According to ML-HSE, Si substituting for B in tetragonal Sr2CaBN3 (space group P4/mmm) (remark: further charges may be stable) has an ε(0/−) − Ev of 0.47 eV.
At the ML-r²SCAN+rVV10 with HSE06 band edges level, Te on Sb's site in BaAgSb (space group P63/mmc) (remark: further charges may be stable) shows an ε(0/−) − Ev of 0.58 eV.
At the ML-DD-RSH-CAM level, P vacancy in Rb2CuP (space group Pnma) (remark: further charges may be stable) shows an ε(0/−) − Ev of 2.37 eV.
According to ML-DD-RSH-CAM, Ca on Mo's site in Ca3MoO5 (space group P1) (remark: further charges may be stable) has an ε(0/−) − Ev of 1.39 eV.